{"formula": "InCrNbO7", "sg": "P-3", "xc": "ML-r2SCAN + SOC", "valence-band spin-splitting coefficient α [eV Å]": 0.0000}